Surrogate-model predictions for possibly hypothetical materials (not calculations)

When a neutral Cu-site vacancy in Cu$_4$Se$_7$ (space group #2) (Cu-rich) is calculated with ML-r²SCAN+U, the ΔE$_f$ is 0.59 eV.
We ran ML-r2SCAN meta-GGA on a neutral Ra-site vacancy in NiRaO$_2$ (space group #62) (Ra-rich) and found that its ΔE$_f$ is 6.44 eV.
When a neutral Al vacancy in Ca4Al2Te2Se5 (space group P4/mbm) (Al-rich) is calculated with ML-r²SCAN+rVV10, the ΔE$_f$ is 4.14 eV.
We ran ML-r2SCAN meta-GGA on a neutral Mo vacancy in TiZn2CuMo2 (space group Imma) (Mo-rich) and found that its ΔE$_f$ is 2.43 eV.
We ran ML-r2SCAN meta-GGA on a neutral Mg-site vacancy in Pt$_9$CuMg$_2$ (space group #123) (Mg-rich) and found that its ΔE$_f$ is 3.25 eV.
We ran ML-r2SCAN meta-GGA on a neutral O-site vacancy in zirconium(IV) oxide (space group #148) (O-rich) and found that its ΔE$_f$ is 6.41 eV.
When a neutral N-site vacancy in Ca$_3$AsN (space group #140) (N-rich) is calculated with ML-r2SCAN meta-GGA, the ΔE$_f$ is 3.71 eV.
We ran ML-r2SCAN meta-GGA on a neutral Ni-site vacancy in PdNi$_3$Sr$_2$Ge$_4$ (space group #115) (Ni-rich) and found that its ΔE$_f$ is 0.86 eV.
We ran ML-r2SCAN meta-GGA on a neutral Ge-site vacancy in BaGeAs$_2$O$_6$ (space group #1) (Ge-rich) and found that its ΔE$_f$ is 6.64 eV.
We ran ML-r2SCAN meta-GGA on a neutral As-site vacancy in K$_2$GeAs$_2$ (space group #72) (As-rich) and found that its ΔE$_f$ is 1.89 eV.
When a neutral Cu vacancy in CuTe (space group P6422) (Cu-rich) is calculated with ML-r²SCAN+rVV10, the ΔE$_f$ is 0.15 eV.
When a neutral Cd vacancy in HgCdBe2Te4 (space group I-4) (Cd-rich) is calculated with ML-r2SCAN meta-GGA, the ΔE$_f$ is 2.34 eV.
When a neutral Mo vacancy in SrMo3Pb2 (space group P6/mmm) (Mo-rich) is calculated with ML-r2SCAN meta-GGA, the ΔE$_f$ is 0.64 eV.
We ran ML-r2SCAN meta-GGA on a neutral N-site vacancy in Zr$_3$N (space group #162) (N-rich) and found that its ΔE$_f$ is 4.26 eV.
When a neutral Th-site vacancy in Th$_6$ZnS$_4$ (space group #63) (Th-rich) is calculated with ML-r2SCAN meta-GGA, the ΔE$_f$ is 1.64 eV.
We ran ML-r2SCAN meta-GGA on a neutral O-site vacancy in GaBa$_2$O$_3$ (space group #2) (O-rich) and found that its ΔE$_f$ is 4.49 eV.
We ran ML-r2SCAN meta-GGA on a neutral N-site vacancy in La$_3$SbN (space group #65) (N-rich) and found that its ΔE$_f$ is 3.67 eV.
We ran ML-r²SCAN+U on a neutral O-site vacancy in MoP$_2$O$_7$ (space group #4) (O-rich) and found that its ΔE$_f$ is 4.08 eV.
When a neutral N-site vacancy in W$_4$In$_3$N$_6$ (space group #187) (N-rich) is calculated with ML-r²SCAN+rVV10, the ΔE$_f$ is 1.92 eV.
We ran ML-r²SCAN+rVV10 on a neutral Ru-site vacancy in Pd$_3$Ru$_2$Sb$_5$ (space group #11) (Ru-rich) and found that its ΔE$_f$ is 0.91 eV.
When a neutral O-site vacancy in CaFe2O4-type Rh$_2$NaO$_4$ (O-rich) is calculated with ML-r2SCAN meta-GGA, the ΔE$_f$ is 2.83 eV.
We ran ML-r2SCAN meta-GGA on a neutral N vacancy in SiC4N4H10 (space group P21/m) (N-rich) and found that its ΔE$_f$ is 2.74 eV.
We ran ML-r2SCAN meta-GGA on a neutral S-site vacancy in Zn$_4$SrS$_5$ (space group #63) (S-rich) and found that its ΔE$_f$ is 3.27 eV.
When a neutral Ru-site vacancy in Ru$_2$LaAs$_2$ (space group #139) (Ru-rich) is calculated with ML-r2SCAN meta-GGA, the ΔE$_f$ is 0.51 eV.
When a neutral O-site vacancy in Hg$_3$Zn$_2$ScAsO$_9$ (space group #146) (O-rich) is calculated with ML-r2SCAN meta-GGA, the ΔE$_f$ is 1.84 eV.
When a neutral Bi-site vacancy in Bi$_6$Al$_2$Y$_3$N$_4$ (space group #25) (Bi-rich) is calculated with ML-r2SCAN meta-GGA, the ΔE$_f$ is 0.31 eV.
We ran ML-r²SCAN+rVV10 on a neutral O vacancy in C13H18N4O3 (space group C2/c) (O-rich) and found that its ΔE$_f$ is 2.82 eV.
We ran ML-r²SCAN+rVV10 on a neutral Ti-site vacancy in Ti$_8$Mg$_3$Ca$_3$ (space group #71) (Ti-rich) and found that its ΔE$_f$ is 1.33 eV.
When a neutral As vacancy in Ba8As3Rh2O10 (space group P42/mnm) (As-rich) is calculated with ML-r2SCAN meta-GGA, the ΔE$_f$ is 1.86 eV.
We ran ML-r²SCAN+rVV10 on a neutral Zn-site vacancy in ordered Mg$_{0.5}$Zn$_{0.5}$Se (space group #122) (Zn-rich) and found that its ΔE$_f$ is 4.33 eV.
We ran ML-r2SCAN meta-GGA on a neutral Sc vacancy in Sc2Mn3Ge (space group P63/mmc) (Sc-rich) and found that its ΔE$_f$ is 2.84 eV.
When a neutral S-site vacancy in copper zinc tin sulphide (space group #121) (S-rich) is calculated with ML-r2SCAN meta-GGA, the ΔE$_f$ is 1.92 eV.